Estimates for ideal, clean interfaces

We ran ML-r²SCAN+rVV10 on MoSi₂ (001) (I4/mmm) deposited on Nb₃Si₂ (100) (P4/mbm) and found that its work of separation is 3.74 J/m2.
When Cu₃Au (100) (Pm3̄m) deposited on RuAl (100) (Pm3̄m) is calculated with ML-r²SCAN+rVV10, the work of separation is 4.13 J/m2.